Learned estimates of DFT results (not simulated directly)

We ran ML-DFT (r2SCAN) on Ca3Rh3SiAs2 [P-62m, hexagonal] and found that its plasma frequency is 3.60 eV.

When amorphous Al48Ta36Hf16 oxide is calculated with ML-r²SCAN with HSE06's shift (remark: a learned potential made the glass; this method failed a lab check), the predicted Tauc gap is 4.95 eV.

When Li4Bi3Ge3Nb5O25 [P1, triclinic] is calculated with ML-DFT (r2SCAN) (remark: without LO-TO splitting), the highest zone-center phonon frequency is 939 cm-1.

When P63/mmc Ru(10-10) on top of Pbcn AlTaO4(001) is calculated with ML-r²SCAN+rVV10 (remark: this method failed a lab check), the work of separation is 1.68 J/m².

When crystalline HfCd on top of amorphous HfO2, interfacial oxygen 4.5 nm⁻² is calculated with ML-DFT (r2SCAN) (remark: a learned potential made the glass; this method failed a lab check), the effective work function is 3.63 eV.

When Cs7K2Sc7Sn2Se17 [R-3m, rhombohedral] is calculated with ML-DFT (r2SCAN), the static dielectric constant is 22.3.

We ran ML-r²SCAN+rVV10 with HSE06 band edges on P63/mmc ZrNi3(10-11) on P63/mmc Zr2N2S(10-10) (remark: this method failed a lab check) and found that its electron barrier is 0.10 eV.

We ran an ML model of a dielectric-dependent hybrid + SOC on the BaSnO3/K0.5Na0.5NbO3 heterojunction, strained to NdScO3 (001) (remark: this method failed a lab check) and found that its hole barrier from the first layer into the second is -0.64 eV.